| compound | functional | remark | E_form [eV/atom] |
|---|---|---|---|
| melt-quenched amorphous S39As35Se15Ga11 | ML-r²SCAN+D3 | a learned potential made the glass | -0.19 |
| amorphous As35Ge10S51Se4 | ML-r²SCAN+D3 | a learned potential made the glass | -0.11 |
| melt-quenched amorphous Si0.74Ta0.26O1.85N0.18 | ML-DFT (r2SCAN) | a learned potential made the glass | -2.70 |
| amorphous Sb95Sr5 oxide | ML-DFT (r2SCAN) | a learned potential made the glass | -1.82 |
| melt-quenched amorphous SiO2-Ta2O5-Sc2O3 (molar ratio 73.4:20.3:6.3) | ML-DFT (r2SCAN) | a learned potential made the glass | -2.99 |
| melt-quenched amorphous Se56Sb27Ge17 | ML-r²SCAN+D3 | a learned potential made the glass | -0.15 |
| amorphous Y40Si37Sr23 oxide | ML-DFT (r2SCAN) | a learned potential made the glass | -3.40 |
| melt-quenched amorphous Sb55Ge45 | ML-r²SCAN+D3 | a learned potential made the glass | -0.01 |
| amorphous Ge17As10Ga21Te52 | ML-r²SCAN+D3 | a learned potential made the glass | -0.10 |
| melt-quenched amorphous Si44Ga28Se28 | ML-r²SCAN+D3 | a learned potential made the glass | -0.33 |
| amorphous As78Sr22 oxide | ML-DFT (r2SCAN) | a learned potential made the glass | -2.09 |
| melt-quenched amorphous SiO2-Al2O3-SrO (molar ratio 71.1:11.1:17.8) | ML-DFT (r2SCAN) | a learned potential made the glass | -3.05 |
| amorphous Sb50Al36La14 oxide | ML-DFT (r2SCAN) | a learned potential made the glass | -2.50 |
| melt-quenched amorphous Si0.64Sr0.24Ti0.12O1.19N0.38 | ML-DFT (r2SCAN) | a learned potential made the glass | -2.57 |
| melt-quenched amorphous Si0.9Ti0.06Y0.04O1.18N0.53 | ML-DFT (r2SCAN) | a learned potential made the glass | -2.29 |
| melt-quenched amorphous MgO-doped SiO2 (14 mol% MgO) | ML-DFT (r2SCAN) | a learned potential made the glass | -2.90 |